# Learned estimates of DFT results

formula  symmetry  system  method  remark  result
Dy3CuGeS7  P63  -  ML-r²SCAN  -  effective mass of a hole (m*h) 1.24 m0
monoclinic C13H12F3NbO2  P2_1  -  ML-r2SCAN+rVV10  -  conduction-band effective mass 11.3 m0
PtS2 monolayer contacted by Pd(110)  -  -  ML-r2SCAN+rVV10 with HSE06 band edges  this method failed a lab check  n-type barrier height 1.22 eV
orthorhombic LaTiNi  Imma  -  ML-r²SCAN  -  Drude plasma frequency 3.09 eV
tetragonal TaMo2Pt2  P4/mmm  (101) face  ML-r²SCAN  -  specific surface energy 2.63 J/m^2
ZrTiAlVO8  P1  -  an ML model of an optimally tuned hybrid with spin-orbit coupling  -  estimated Eg 4.17 eV
tetragonal UNb3  P4/nmm  (100) face  ML-r²SCAN  -  workfunction 3.51 eV
Pt  Fm-3m  dilute Ag solute  ML-r²SCAN  -  heat of solution with respect to the pure elemental solute 0.06 eV
orthorhombic LiCuZrS3  Cmcm  -  ML-r²SCAN  -  static relative permittivity 53.5
P-6m2 MoC(10-10) on an I4_1/amd YVO4(100) substrate  -  -  ML-r2SCAN+rVV10 with HSE06 band edges  this method failed a lab check  n-type barrier height 0.75 eV
non-crystalline Zn-Hf-Zr-O-N (cation ratio Zn:Hf:Zr = 37:35:28, N/(N+O) = 0.28)  -  -  ML-r2SCAN+rVV10  a learned potential made the glass  tensile modulus 132 GPa
monoclinic Na3ZrTi6In3O20  C2/m  -  ML-GGA-PBEsol  without LO-TO splitting  ω_max(Γ) 814 1/cm
trigonal La3Y3Sn4GeSb  P-3m1  -  ML-r2SCAN+rVV10  -  heat of formation -1.00 eV/atom
non-crystalline Mg-Si-Ti-O-N (cation ratio Mg:Si:Ti = 61:28:11, N/(N+O) = 0.3)  -  -  ML-r²SCAN  a learned potential made the glass  formation energy per atom (ΔEf) -2.35 eV/atom
hexagonal Zr5CrNi9Ag2S15  P-6m2  -  ML-r²SCAN  -  compression modulus 100 GPa
monoclinic Ga6AsP5  Cm  -  ML-r2SCAN+rVV10  -  compression modulus 88 GPa
monoclinic VNb2F9  C2  -  ML-r2SCAN+U and HSE06  -  high-frequency relative permittivity 2.85
trigonal GeSi7N8  P3m1  (11-20) face  ML-r²SCAN  -  specific surface energy 2.36 J/m^2
monoclinic Cu8Ge7SiO8N8  Cm  -  ML-HSE  -  static relative permittivity 7.5
AlGaN2(000-1)–ScPd interface  -  -  ML-r2SCAN with HSE06 band edges  this method failed a lab check  n-type barrier height 1.52 eV
Pd(001)/cubic perovskite-type KTaO3(110)  -  -  ML-r2SCAN+rVV10 with HSE06 band edges  -  n-type barrier height 0.19 eV
Sr3ZnHf4O12  Pm  -  ML-PBE0  -  high-frequency relative permittivity 3.92
P6_3/mmc SrIn2P2(0001) on R-3m B(11-20)  -  -  ML-r2SCAN+rVV10 with HSE06 band edges  -  valence band step from the substrate to the film -0.20 eV
P31c Ge3N4(10-10) deposited on Amm2 BaTiO3(010)  -  -  ML-r2SCAN+rVV10  this method failed a lab check  interface separation energy 1.72 J/m^2
tetragonal Ga2SbP  I-42d  neutral V_P center, P-rich  ML-r²SCAN  -  defect formation energy 3.47 eV
cubic Ca17Nb7WN25  Fm-3m  -  ML-r2SCANh  -  estimated Eg 2.19 eV
trigonal BeAg4Sn2Ge3S10  P-3m1  -  ML-r2SCAN+rVV10  -  Drude plasma frequency 1.64 eV
orthorhombic HfNb3  Immm  -  ML-r²SCAN  -  shear modulus of elasticity 35.0 GPa
BiOBr monolayer contacted by Pb(111)  -  -  ML-r2SCAN+rVV10 with HSE06 band edges  this method failed a lab check  n-type barrier height -0.43 eV
tetragonal CaAl2TiN4  I-4  -  ML-r²SCAN  -  shear modulus of elasticity 66 GPa
non-crystalline PHfOx (P:Hf = 73:27)  -  -  ML-r2SCAN+rVV10  a learned potential made the glass  formation energy per atom (E_form) -2.71 eV/atom
orthorhombic FrAgF5  Immm  -  ML-r²SCAN  -  conduction-band effective mass 0.45 m0